Estimates, from a fitted model

Columns: ML-estimated Debye temperature [K]; ML-estimated ΔH_f [eV/atom]; ML-estimated Young's modulus [GPa]
BaPtAl3: 295 -0.72 104
Cd2SiS4: 248 -0.82 52
Rb2Sr3Al8O16: 477 -3.29 123
La7Fe3: 151 -0.01 33.1
Co3AgIr4O12: 354 -0.99 155
InP7Co3: 524 -0.41 232
BaCrRhAs2: 257 -0.78 96
BaAuP3: 263 -0.67 78
S5Rh: 271 -0.32 56
F2: 157 -0.22 8.9
LaInLi2: 244 -0.34 52
Zr2.7Sn0.3Pd2: 230 -0.70 112
KTbSe2: 236 -2.00 60
La3Au4Si4: 273 -0.77 125
Li0.97Zn0.03 (Im-3m): 297 -0.01 8.8
CMo0.88W0.12: 762 -0.23 579
Lu0.03Sc0.97: 333 -0.14 76
NiSb3: 239 -0.17 105
TaTiCu: 320 -0.07 170
YRhP: 312 -1.37 168
Cs9Sb4I21: 105 -1.06 14.4
YInMg6RhAu2: 267 -0.51 89
Co2CuSe4: 254 -0.38 81
Pr2Ni7: 291 -0.28 128
YIn6As2Pd4: 227 -0.59 98
RbCr3I10: 134 -0.72 21.9
Pb0.44Se0.4Sn0.6Te0.56: 179 -0.37 57
RuPd2O4: 333 -0.86 121
NdCGe: 312 -0.50 122
CsPd2Se3: 140 -0.67 24.4
Ce5As2Ge2: 230 -1.16 84
CuGeSb2: 231 0.01 61